Estimated by a model fitted to DFT

When face-centered cubic Pt(111)/4H-CdBr₂(0001) [4H polytype] is calculated with estimated r²SCAN+rVV10 (remark: this method failed a lab check: work of separation), the interfacial work of separation is 0.46 J m⁻².
When trigonal Ti₆O(0001)/cubic PdCu₃(100) is calculated with estimated r²SCAN+rVV10, the interfacial work of separation is 4.75 J m⁻².
When Mn5Si3-structured Ti₅Si₃(101̄0) covered by Pt(111) is calculated with estimated r²SCAN+rVV10 (remark: this method has passed no lab check, and failed one on pairs that react), the interfacial work of separation is 5.32 J m⁻².
When orthorhombic Ir₃Si₄(100)/orthorhombic OsP₂(010) is calculated with estimated r²SCAN+rVV10 (remark: this method failed a lab check: work of separation), the interfacial work of separation is 2.55 J m⁻².
We ran estimated r²SCAN+rVV10 on orthorhombic NiSi(111)/chalcopyrite CuInTe₂(001) (remark: this method failed a lab check: work of separation) and found that its interfacial work of separation is 1.66 J m⁻².
We ran estimated r²SCAN+rVV10 on CsCl-type TbMg(100)/inverse perovskite Ti₃InN(100) and found that its interfacial work of separation is 2.62 J m⁻².
When cubic Laves phase MgCu₂(111)/rhombohedral RbSmSe₂(0001) is calculated with estimated r²SCAN+rVV10 (remark: this method failed a lab check: work of separation), the interfacial work of separation is 0.44 J m⁻².
When Hf(0001) on ZrN(110) (rock salt structure) is calculated with estimated r²SCAN+rVV10 (remark: this method has passed no lab check, and failed one on pairs that react), the interfacial work of separation is 3.64 J m⁻².
We ran estimated r²SCAN+rVV10 on Al(001) on KMgF3(110) (cubic perovskite structure) (remark: this method failed a lab check: a work of adhesion's change between two substrates) and found that its interfacial work of separation is 0.58 J m⁻².
When cubic NbO(100)/cubic PbS(111) is calculated with estimated r²SCAN+rVV10 (remark: this method failed a lab check: work of separation), the interfacial work of separation is 1.47 J m⁻².
We ran estimated r²SCAN+rVV10 on CsCl-type YAg(110)/β-Ta₂N(101̄0) and found that its interfacial work of separation is 2.86 J m⁻².
When SiO₂(101) (P4₁2₁2)/cubic ZnTe(111)A is calculated with estimated r²SCAN+rVV10, the interfacial work of separation is 1.3 J m⁻².
When rhombohedral Y₂C(0001)/body-centered cubic Li(110) is calculated with estimated r²SCAN+rVV10, the interfacial work of separation is 1.3 J m⁻².
When Fm-3m NaCl(110) on Cc Cu2SnS3(010) is calculated with estimated r²SCAN+rVV10, the interfacial work of separation is 0.64 J m⁻².
When Pm-3m Ti3AlN(100) on Pm-3m LiTl(100) is calculated with estimated r²SCAN+rVV10, the interfacial work of separation is 1.63 J m⁻².
When α-Co₂Si(100)/monoclinic Ni₅Ge₃(110) is calculated with estimated r²SCAN+rVV10, the interfacial work of separation is 4.29 J m⁻².
We ran estimated r²SCAN+rVV10 on tetragonal TiAl(101)/rhombohedral B₁₃C₂(0001) and found that its interfacial work of separation is 4.49 J m⁻².
When trigonal Ta₂C(101̄0)/orthorhombic MgSiN₂(100) is calculated with estimated r²SCAN+rVV10 (remark: this method failed a lab check: work of separation), the interfacial work of separation is 4.03 J m⁻².
When F-43m CdSe(111)A on P-3m1 BaMg2As2(0001) is calculated with estimated r²SCAN+rVV10, the interfacial work of separation is 0.91 J m⁻².
We ran estimated r²SCAN+rVV10 on P4/mmm TiAlN2(001) [rock salt (100)] on I4/mmm TiAl3(001) and found that its interfacial work of separation is 2.77 J m⁻².
We ran estimated r²SCAN+rVV10 on hexagonal LaCu₂(0001)/enargite-type Cu₃PSe₄(010) (remark: this method failed a lab check: work of separation) and found that its interfacial work of separation is 2.47 J m⁻².
We ran estimated r²SCAN+rVV10 on CsCl-type TbMg(100)/tetragonal Zr₅Te₄(110) and found that its interfacial work of separation is 1.83 J m⁻².
We ran estimated r²SCAN+rVV10 on Cmc21 SrBi2Ta2O9(100) on P4/nmm SrTiN2(001) and found that its interfacial work of separation is 1.47 J m⁻².
We ran estimated r²SCAN+rVV10 on cubic Ba₂MgWO₆(110)/cubic Si(100) and found that its interfacial work of separation is 1.57 J m⁻².
We ran estimated r²SCAN+rVV10 on cubic ScPt(110)/rutile-type RuO₂(100) and found that its interfacial work of separation is 3.34 J m⁻².
We ran estimated r²SCAN+rVV10 on orthorhombic HfSi(001)/face-centered cubic Pt(100) and found that its interfacial work of separation is 4.99 J m⁻².
When cubic CdS(111)B/cubic InAs(111)A is calculated with estimated r²SCAN+rVV10, the interfacial work of separation is 1.65 J m⁻².
We ran estimated r²SCAN+rVV10 on Fd-3m YIr2(111) on F-43m HfPdSn(100) (remark: this method failed a lab check: work of separation) and found that its interfacial work of separation is 3.35 J m⁻².
When orthorhombic BeSiN₂(010)/trigonal CdAs₂O₆(101̄0) is calculated with estimated r²SCAN+rVV10, the interfacial work of separation is 3.58 J m⁻².
We ran estimated r²SCAN+rVV10 on cubic TaN(100)/rhombohedral RbTbS₂(101̄4) (remark: this method failed a lab check: work of separation) and found that its interfacial work of separation is 0.96 J m⁻².
When Mn5Si3-type Ti₅Si₃(0001)/cubic TbHg(100) is calculated with estimated r²SCAN+rVV10, the interfacial work of separation is 3.02 J m⁻².
We ran estimated r²SCAN+rVV10 on Pm-3m TiRe(110) on C2/c SnNb2O6(100) (remark: this method failed a lab check: work of separation) and found that its interfacial work of separation is 1.47 J m⁻².